Surrogate-model predictions

| crystal | space group | system | functional | remark | result |
|---|---|---|---|---|---|
| diamond cubic Si | Fd-3m | Au_Si-Sn_Si pair | ML-estimated HSE06 | shallow levels aren't counted | location of ε(0/-1) above the valence band edge 0.67 eV |
| zinc-blende GaAs | F-43m | P on the Ga site paired with a Co atom at an interstitial site | estimated HSE06 | - | neutral-state association energy 0.52 eV |
| bulk hexagonal BN | - | nearest-neighbor pair of nickel replacing a boron atom and a beryllium atom occupying a boron site | ML-predicted HSE06 | - | binding energy when E_F lies at mid-gap -0.31 eV |
| cubic In2O3 | - | B at a site normally held by In paired with Mg substituting for In at nearest-neighbour distance | ML-estimated HSE06 | - | binding energy of the pair in charge state +1 0.55 eV |
| β-Ga2O3 | C2/m | extra, interstitial Cr atom beside a Be_i interstitial | ML-predicted HSE06 | - | binding energy associated with Be_i(+2) + Cr_i(+1) → Be_i–Cr_i(+3) -0.57 eV |
| wurtzite BeO | P63mc | one Ag atom in place of a host Be atom as a nearest neighbour of interstitial Co | estimated HSE06 | - | pair binding energy at total charge +2 1.23 eV |
| β-Si3N4 | - | one C atom in place of a host N atom immediately neighbouring substitutional Re on the Si site | ML-estimated HSE06 | - | defect-pair binding energy for C_N(+1) + Re_Si(+1) → C_N–Re_Si(+2) 0.25 eV |
| ZnTe | - | +3 state of F_Te with a neighbouring V_Te, zinc-blende | ML-estimated r2SCAN | - | migration barrier 1.39 eV |
| zinc-blende AlAs | F-43m | single Cu interstitial directly beside the Ge_Al substitutional defect | estimated HSE06 | - | pair binding energy at total charge 0 0.66 eV |
| zinc-blende InP | - | single Na atom replacing In in the first coordination shell of one Cd atom in place of a host In atom | ML-estimated HSE06 | shallow levels aren't counted | energy of the -1/-2 transition below the conduction band bottom 0.83 eV |
| hexagonal La2O3 | - | substitutional Sb on the La site paired with the Ga_O substitutional defect at nearest-neighbour distance | ML-estimated HSE06 | shallow levels aren't counted | E_C − ε(+7/+5) 3.69 eV |
| α-quartz SiO2 | - | P_Si-Li_i pair | ML-predicted HSE06 | - | equilibrium binding energy at mid-gap -1.33 eV |
| monoclinic HfO2 | - | complex of Lu on the Hf sublattice and the O_i defect at nearest-neighbour separation | ML-HSE06 | shallow levels aren't counted | ε(+1/0) referenced to the valence band edge 1.19 eV |
| α-Al2O3 | - | Cu interstitial directly beside interstitial Cl | surrogate HSE06 | - | binding energy (positive if they attract) (Cl_i(0) + Cu_i(+1) → Cl_i–Cu_i(+1)) 0.64 eV |
| MgO | Fm-3m | substitutional Zr on the Mg sublattice paired with a N interstitial | surrogate HSE06 | - | equilibrium binding energy at the valence band's top -1.96 eV |
| wurtzite ZnO | - | nearest-neighbor pair of an extra, interstitial Li atom and a F_O substitution | ML-HSE06 | - | binding energy in the neutral charge state -0.54 eV |
| 4H-SiC | - | F on C's site next to O on C's site | surrogate HSE06 | - | binding energy (positive if they attract) (F_C(+1) + O_C(+1) → F_C–O_C(+2)) 0.57 eV |
| cubic Y2O3 | - | missing Y atom beside Zn at an Y site | surrogate HSE06 | - | neutral binding energy 1.36 eV |
| molybdenite (MoS2) | P63/mmc | substitutional tin on the molybdenum sublattice paired with a Ti_Mo substitution | ML-HSE06 | shallow levels aren't counted | E(0/-1) − E_VBM 0.07 eV |
| CdTe | - | Ti(i) in charge state 0, zinc-blende | surrogate HSE06 | - | diffusion barrier 0.89 eV |
| germanium | - | nearest-neighbor pair of Te substituting for Ge and a S atom occupying a Ge site | ML-HSE06 | shallow levels aren't counted | +2/0 level relative to the VBM 0.65 eV |
| HfZrO4 | Pc | complex of the Ge-on-Hf substitution and substitutional B on the Hf site at nearest-neighbour separation, an ordered alloy | estimated HSE06 | shallow levels aren't counted | -1/-3 level, VBM-referenced 4.28 eV |
| monoclinic ZrO2 | - | Be replacing a Zr atom next to a Ta atom occupying a Zr site | ML-estimated HSE06 | - | association energy for Be_Zr(+1) + Ta_Zr(+1) → Be_Zr–Ta_Zr(+2) 0.08 eV |
| zinc-blende GaP | F-43m | single Br atom replacing P paired with the Zn-on-Ga substitution at nearest-neighbour distance | estimated HSE06 | - | stabilization energy of the pair in Br_P(+2) + Zn_Ga(-1) → Br_P–Zn_Ga(+1) 1.09 eV |
| wurtzite AlN | - | Be on Al's site next to Ta on Al's site | estimated HSE06 | shallow levels aren't counted | thermodynamic +1/0 level above the valence band 4.08 eV |
| rhombohedral LaAlO3 | R-3c | Ag_La-As_O pair | ML-estimated HSE06 | shallow levels aren't counted | -1/-2 charge-state transition energy above the VBM 2.56 eV |
| InGaZnO4 | P2/m | nearest-neighbor pair of Zn in place of one Ga atom and an Y_Zn substitution, an ordered alloy | ML-predicted HSE06 | shallow levels aren't counted | charge transition level (+1/0) below the conduction band minimum 2.7 eV |
| rutile TiO2 | P42/mnm | first-neighbour pair formed by an interstitial Mn atom and In occupying one Ti site | ML-predicted HSE06 | - | Fermi-level-dependent binding energy at mid-gap 0.28 eV |
| ZnS | - | As on interstitial sites carrying total charge +3, zinc-blende | surrogate r2SCAN | - | energy barrier for diffusion (excluding formation) 1.17 eV |
| C | Fd-3m | substitutional oxygen on the carbon sublattice next to interstitial nitrogen | ML-HSE06 | shallow levels aren't counted | ε(0/-1) above the valence band maximum 3.89 eV |
| 2H-WSe2 | - | O atom at an interstitial site beside interstitial H | ML-estimated HSE06 | - | binding energy (positive if they attract) (H_i(+1) + O_i(0) → H_i–O_i(+1)) 0.38 eV |
| α-SnO | P4/nmm | C substituting for O paired with Cu substituting for Sn at nearest-neighbour distance | ML-estimated HSE06 | - | binding energy (positive if they attract) (Fermi level at the conduction band's bottom) 0.33 eV |